Surrogate-model predictions

LaRu$_2$(111) [Fd-3m] covered by TaRu(101) [P4/mmm] was studied in ML-estimated r²SCAN+rVV10, where its ideal work of separation (W$_{sep}$) equals 3.27 J m⁻².
Within ML-estimated r²SCAN+rVV10, ZrGe(001) [Pnma] covered by Nb$_5$Te$_4$(110) [I4/m] is found to have an ideal work of separation (W$_{sep}$) of 1.16 J m⁻².